Machine-learning estimates, not calculations

compound	functional	remark	work of separation [J/m²]
NbO (100)/Ba2BiSbO6 (11-20) interface	estimated r2SCAN+rVV10	this method failed a lab check: work of separation	2.7
Ba2Nb5O9 (001)/LaPd3 (100) interface	estimated r2SCAN+rVV10	-	2.6
ScGe2 (021)/ScPO4 (110) interface	estimated r2SCAN+rVV10	this method failed a lab check: work of separation	0.6
In (001)/HfSi (110) interface	estimated r2SCAN+rVV10	-	1.7
Co2B (110)/Sb2TeSe2 (0001) interface	estimated r2SCAN+rVV10	this method failed a lab check: work of separation	2.1
P212121 BaGeO3(001) on Cmce LaOS(110)	estimated r2SCAN+rVV10	-	0.9
P4/mmm PdHg(101) on I4/mcm Cr5B3(112)	estimated r2SCAN+rVV10	-	3.1
hexagonal La (0001)/Ta2C (0001) interface	estimated r2SCAN+rVV10	-	3